Estimates for ideal, clean interfaces

Calculations on AgGaTe₂(103) [I4̄2d] covered by MoC(101̄0) [P6̄m2] with ML-r2SCAN+rVV10 (remark: this method failed a lab check: work of separation) yield a work of separation of 1.4 J/m².
With ML-r2SCAN+rVV10, we obtain for BaNb₄O₆(001) [P4/mmm] covered by WB(001) [I4₁/amd] a work of separation of 1.6 J/m².
Calculations on Fm-3m Rh2P(100) on P63mc BeO(0001)A with ML-r2SCAN+rVV10 (remark: this method failed a lab check: work of separation) yield a work of separation of 1.4 J/m².
With ML-r2SCAN+rVV10, we obtain for P4/nmm LaOBr(001) on P4mm BaTiO3(110) a work of separation of 0.4 J/m².
Calculations on Rb₂PbCl₆(111) [Fm3̄m] covered by Sr₂PdO₃(001) [Immm] with ML-r2SCAN+rVV10 yield a work of separation of 0.7 J/m².
Calculations on HfSi(210) [Pnma] covered by ZrSiS(001) [P4/nmm] with ML-r2SCAN+rVV10 yield a work of separation of 1.4 J/m².
With ML-r2SCAN+rVV10, we obtain for Y₄C₅(110) [Pbam] covered by Ga(001) [Cmce] a work of separation of 1.8 J/m².
With ML-r2SCAN+rVV10, we obtain for RuSi(110) [P2₁3] covered by Nb₃B₄(001) [Immm] (remark: this method failed a lab check: work of separation) a work of separation of 4.5 J/m².
With ML-r2SCAN+rVV10, we obtain for Fd-3m TiW(110) [bcc (110)] on Pnnm NiSb2(101) a work of separation of 2.8 J/m².
Calculations on Im-3m Mo(110) on Fm-3m ZrO2(110) with ML-r2SCAN+rVV10 (remark: this method failed a lab check: work of separation) yield a work of separation of 2 J/m².
With ML-r2SCAN+rVV10, we obtain for NbSi₂(101̄0) [P6₂22] covered by Co(101̄1) [P6₃/mmc] a work of separation of 4.1 J/m².
With ML-r2SCAN+rVV10, we obtain for NbTe₄(111) [P4/mcc] covered by LaRu₂(111) [Fd3̄m] a work of separation of 2.4 J/m².